Rough figures, taken from calculations and perturbed at random

compound & symmetry & case & functional & remark & result \\
\hline
CuAu-I ordered InGaAs₂ & - & vacancy-Te pair (v_{In}–Te_{As}), chemically ordered alloy & approximate HSE06 & v_In can rearrange into a lower defect & E_bind (neutral defects, positive if bound) 1.45 eV \\
silicon (Si) & - & C-vacancy complex (v_{Si}–C_{Si}) & approximate HSE06 & - & E_bind (C_{Si}× + v_{Si}′ → (C_{Si}–v_{Si})′, positive if bound) 0.36 eV \\
beta-gallium oxide & C2/m, #12 & C dopant on an O site (C_{O}) & approximate HSE06 & - & E_CBM - E(4+/0) 2.24 eV \\
baddeleyite (zirconia) & - & N-La pair (N_{O}–La_{Zr}) & approximate HSE06 & - & E_bind (Fermi level in the middle of the gap, positive if bound) -0.57 eV \\
hexagonal lanthanum oxide & - & vacancy-Ge pair (v_{La}–Ge_{La}) & approximate HSE06 & the host may rearrange around Ge_La–v_La(-4); Ge_La–v_La(-4) may not be converged; some electrons of Ge_La–v_La(-6) may be the host's own; Ge_La–v_La(-6) may not be converged; Ge_La–v_La can rearrange into a lower defect; the host may rearrange around Ge_La–v_La(-6) & E(4-/6-) - E_VBM 5.08 eV \\
wurtzite ZnO & P63mc & Mg on Zn's site next to Sn on Zn's site & approximate HSE06 & - & E_bind (Fermi level at the conduction band minimum, positive if bound) -0.04 eV \\
bixbyite indium oxide & - & Hf-Hf pair (Hf_{In}–Hf_{In}) & approximate HSE06 & - & E_bind (Fermi level at the conduction band minimum, positive if bound) -0.63 eV \\
alpha-Al2O3 & R-3c & Y on Al's site next to Y on Al's site & approximate HSE06 & - & E_bind (Y_{Al}× + Y_{Al}• → (Y_{Al}–Y_{Al})•, positive if bound) 0.1 eV \\